These calculated values have been blurred a little, so none is exact.

Here the migration barrier along [0 1 0] for interstitial Ru diffusion in YF3 (No. 62, orthorhombic, q = +1, unpaired electrons: 1) is given by approximate hybrid DFT (HSE06) as 1.49 eV.
Property: donor level (+/0) above Ev; system: the Al–Y complex (AlLa–YLa) in hexagonal La2O3 (remark: the host may rearrange around Al_La–Y_La(+1)); approximate PBE0 value: 0.31 eV.
The approximate hybrid DFT (HSE06) prediction for the interfacial segregation energy relative to bulk In0.5Al0.5P of interfacial P-site N in the In0.5Al0.5P/In0.5Ga0.5P(001) heterostructure (1.55×10¹⁴ per cm²) is about 0.0 eV.
Density functional theory with approximate HSE06+SOC puts the conduction band offset of Cd0.3125Mg0.6875Te with respect to MgTe for MgTe/CdMgTe (Cd fraction 0.3125), (001) orientation, at the in-plane lattice constant of CdTe at -0.5 eV.
Using approximate hybrid DFT (HSE06), we find that the metastable acceptor level (0/-) below Ec for the N–N complex (NO–NO) in zircon (ZrSiO4) is about 2.77 eV.
The value we adopt for the approximate DFT (r2SCAN) ΔE relative to the closest pair (lowest found, q = 0, d = 4.01 Å) of the Al–N complex (AlGe–NGe) in diamond-cubic Ge (No. 227) is 1.08 eV.
The entry for the vacancy–H complex (V_{Ge}–H_{i}) in Ge-I records the approximate DFT (r2SCAN) complex binding energy (positive = bound) for V_{Ge} (q = -2) + H_{i} (q = +1) → (V_{Ge}-H_{i}) (q = -1) as about 2.02 eV.
For interstitial Mn diffusion in ZrO2 (No. 14, monoclinic, q = +2, unpaired electrons: 3) (remark: If the spin changes on the way, to 5 unpaired electrons, the barrier in r2SCAN could be as low as 2.84 eV; If the spin changes on the way, to 5 unpaired electrons, the barrier in HSE06 could be as low as 2.46 eV), approximate DFT (r2SCAN) gives the migration barrier along [1 0 1] as about 3.31 eV.
With the approximate PBE0 functional, the complex binding energy (positive = bound) for Mg_{Sc} (q = -1) + N_{O} (q = +3) → (Mg_{Sc}-N_{O}) (q = +2) for the Mg–N complex (MgSc–NO) in bixbyite Sc2O3 works out to about 2.47 eV.
The energy at the Al site in bulk Al0.25Ga0.75As relative to the main interface site for B in place of Al or Ga at the interface of Al0.25Ga0.75As on GaAs(001) (1.56×10¹⁴ per cm²), according to approximate hybrid DFT (HSE06), is -0.01 eV.
The approximate hybrid DFT (HSE06) number for the acceptor level (0/-) below Ec of a B dopant on a Si site (BSi) in 4H-SiC is 2.87 eV.
The approximate hybrid DFT (HSE06) result for the E_seg (from bulk Ge) of the Ge/Si(110) heterojunction with In on an interfacial Ge or Si site (1.59×10¹⁴ per cm²) is about 0.04 eV.
As for the B-for-Si substitution at plane 4, site 2 (4-fold coordinated by Si) in a-Ti0.50Si0.50-on-Si contact sample 10, the segregation energy E_seg from the bulk with approximate r²SCAN (VASP, relaxed, cells: 4, k points: 1) comes out at about -0.5 eV.
Note that the approximate PBE0 metastable triple donor level (3+/2+) above Ev for the Al–N complex (AlHf–NO) in ZrHfO4 (No. 7, an ordered alloy) is about 2.45 eV.
When tetragonal WO3(001) deposited on rhombohedral Sb2Te3(0001) is treated with approximate r²SCAN+rVV10 with HSE06 band edges, the valence band offset of WO3 with respect to Sb2Te3 is about -2.5 eV.
Approximate r²SCAN (VASP, unrelaxed, k points: 4) | the Se dopant occupying Si site 2 in plane 1 of an amorphous Ti0.50Si0.50 contact to Si (2 Ti and 3 Si nearest neighbors, sample 13) | segregation energy E_seg from the bulk | about -1.78 eV
The approximate hybrid DFT (HSE06) result for the shift in band alignment of GaAs with respect to germanium of Se in place of Ge at the interface of GaAs on Ge(110) (1.46×10¹⁴ per cm²) is about 0.4 eV.
For interstitial F diffusion in La2O3 (No. 164, hexagonal, q = -1), the migration barrier in the (0 0 1) plane at the approximate hybrid DFT (HSE06) level of theory is 0.65 eV.
